# Machine-learning estimates for possibly hypothetical materials

[ML-r2SCAN+rVV10] SrY6Te6Pd2S6 [P-6]: cohesive energy E_c including the spin-orbit interaction = 5.04 eV per atom
[ML-DFT (r2SCAN)] YIr2Ge2 [P4/nmm]: cohesive energy E_c including the spin-orbit interaction = 5.73 eV per atom
[ML-DFT (r2SCAN)] HfRuPtIn [F-43m]: cohesive energy E_c including the spin-orbit interaction = 5.61 eV per atom
[ML-DFT (r2SCAN)] LaPtHf [C2/m]: cohesive energy E_c including the spin-orbit interaction = 5.96 eV per atom